## AlVO$_4$(131) surface (C2/m)
an ML model of the study of adsorption in HSE06+D4 (starting from r2SCAN's structures) results
energy of adsorption of H$_2$O from the D4-corrected HSE06 hybrid functional: -1.2 eV

## Y$_3$Co$_8$(211) surface (Im$\bar{3}$m)
ML-RPBE results
CO adsorption energy (RPBE): -2.2 eV

## H-phase Ti$_2$AlN(0001) surface
an ML model of the study of adsorption in HSE06+D4 (starting from r2SCAN's structures) results
adsorption energy ΔE_H calculated with HSE06+D4: -1.7 eV

## LaCa$_4$(0001) surface (P$\bar{3}$)
an ML model of the study of adsorption in HSE06+D4 (starting from r2SCAN's structures) results
adsorption energy ΔE_O calculated with HSE06+D4: -3.1 eV

## C$_2$H$_{12}$FN$_6$O$_3$P(31$\bar{2}$) surface (Cm)
an ML model of the study of adsorption in HSE06 (starting from r2SCAN+rVV10's structures) results
CO adsorption energy (HSE06): -0.1 eV

## Cu14ZnGe (Amm2), (111) surface
ML-RPBE results
nitrogen adsorption energy calculated with the RPBE functional: 1.1 eV

## Al$_2$Pt$_5$Hg$_2$Bi$_4$Te$_2$(0001) surface (R$\bar{3}$m)
ML-RPBE results
OOH adsorption energy (RPBE): 4.3 eV

## Ti$_4$C$_3$(0001) surface (R$\bar{3}$m)
ML-r²SCAN results
r²SCAN ΔE$_{ads}$(F): -3.2 eV

## CoPdSb$_2$(0001) surface (P$\bar{3}$m1)
ML-RPBE results
sulfur adsorption energy calculated with the RPBE functional: -0.4 eV

## Hf$_3$Zn$_2$Rh(103) surface (P4/mmm)
ML-RPBE results
nitrogen adsorption energy calculated with the RPBE functional: -2.3 eV

## Ba$_3$IrN$_3$(0001) surface (P6$_3$/m)
ML-r²SCAN results
CO adsorption energy (r2SCAN): -1.5 eV

## ZrMo$_2$O$_8$(110) surface (C2/c)
ML-RPBE results
OH adsorption energy (RPBE): 1.9 eV